Compound	Space group	Theory	Formation energy from the elements [eV per atom]
neodymium tantalum oxide (NdTaO$_4$)	P2$_1$, No. 4	ML-r2SCAN	-3.49